Machine-learning estimates, not calculations

We ran surrogate r2SCAN+rVV10 on the iridium oxide (101) [P42/mnm]/PtIn2 (111) [Fm-3m] interface and found that its work of separation is 1.6 J/m².

When the iridium oxide (100) [P42/mnm]/tantalum (110) [Im-3m] interface is calculated with surrogate r2SCAN+rVV10, the work of separation is 5.7 J/m².

When the potassium tetrachloropalladate(II) (001) [P4/mmm]/lead selenide (100) [Fm-3m] interface is calculated with surrogate r2SCAN+rVV10, the work of separation is 0.2 J/m².

When potassium (110) on Sn-ended titanium tin carbide (0001) is calculated with surrogate r2SCAN+rVV10 (remark: this method has passed no lab check, and failed one on pairs that react), the work of separation is 1.3 J/m².

We ran surrogate r2SCAN+rVV10 on the ditantalum silicide (101) [I4/mcm]/lanthanum fluorosulfide (001) [P4/nmm] interface (remark: this method failed a lab check: work of separation) and found that its work of separation is 1.8 J/m².

When the palladium (111) [Fm-3m]/iron monostannide (0001) [P6/mmm] interface is calculated with surrogate r2SCAN+rVV10, the work of separation is 4.3 J/m².

When the neodymium antimonide (100) [Fm-3m]/tungsten carbide (10-10) [P-6m2] interface is calculated with surrogate r2SCAN+rVV10, the work of separation is 2.2 J/m².

When P6/mmm TiB2(0001) on P6/mmm TaB2(0001) is calculated with surrogate r2SCAN+rVV10, the work of separation is 8.1 J/m².

When the hafnium digermanide (010) [Cmcm]/niobium monoxide (100) [Pm-3m] interface is calculated with surrogate r2SCAN+rVV10, the work of separation is 3.5 J/m².

When the HoTl (100) [Pm-3m]/pentatitanium trisilicide (0001) [P63/mcm] interface is calculated with surrogate r2SCAN+rVV10, the work of separation is 3.1 J/m².

We ran surrogate r2SCAN+rVV10 on the Ti3InN (100) [Pm-3m]/gallium germanium telluride (0001) [R-3m] interface (remark: this method failed a lab check: work of separation) and found that its work of separation is 1.1 J/m².

We ran surrogate r2SCAN+rVV10 on the indium monosulfide (100) [Pnnm]/rubidium auride (110) [Pm-3m] interface and found that its work of separation is 0.6 J/m².

We ran surrogate r2SCAN+rVV10 on the cobalt (10-10) [P63/mmc]/Zr5Si3 (10-11) [P63/mcm] interface and found that its work of separation is 3.9 J/m².

We ran surrogate r2SCAN+rVV10 on the dinickel boride (101) [I4/mcm]/gallium phosphide (110) [F-43m] interface (remark: this method failed a lab check: work of separation) and found that its work of separation is 2.3 J/m².

When the CuAl (001) [C2/m]/palladium diselenide (001) [Pbca] interface is calculated with surrogate r2SCAN+rVV10 (remark: this method failed a lab check: work of separation), the work of separation is 1.3 J/m².

When the zirconium silicon sulfide (001) [P4/nmm]/platinum(II) sulfide (101) [P42/mmc] interface is calculated with surrogate r2SCAN+rVV10 (remark: this method failed a lab check: work of separation), the work of separation is 0.7 J/m².